Estimates, from a fitted model

Each compound, then its ML-estimated volume modulus [GPa]
DyS₂SiCs: 35.4
B₀.₆₅C₀.₃₅N₀.₆₇: 343
YO2B2C: 126
TeBr: 15.7
hexagonal dysprosium iron titanium silicide DyFe₅TiSi₆ (No. 191): 171
V2AsN: 183
Sr1.85Gd0.15CoO4: 122
KScFe4O8: 118
H₀.₃₂₂F₀.₁₃₈TiSe₂: 45.3
Ni(AsH₄)₂: 14.3
praseodymium hydride PrH₅: 44.9
Rh0.86Cr0.14O2: 229
C₂MgNa₀.₂₃O₆Rb₁.₇₇: 50
ScTi: 73
Cs₀.₉K₂.₁Sb₂Br₉: 12.3
neodymium titanium oxide Nd₅Ti₅O₁₇: 180
Na(OsCo3)4: 222
platinum chromium carbide Pt₂Cr₃C: 241
Cs(FeSb₃)₄: 81
Fe₀.₇Mg₀.₂Mn₀.₀₈Zn₀.₀₂O₂H₂: 61
Mn0.13Fe0.87: 140
Cs₂Sn₁₀MoP₆O₃₀: 24.9
rubidium bromide RbBr₃: 8.1
Ni₅Ru₂Pt₄ intermetallic: 242